Values estimated by a neural network for possibly hypothetical materials

1. ZrSiTe contact to 1L Sb2Te3: ML-r²SCAN+rVV10 W_ad (unrelaxed) 0.28 J/m^2
2. monolayer Sb2Te3 on Ag(100): ML-r²SCAN+rVV10 W_ad (unrelaxed) 0.85 J/m^2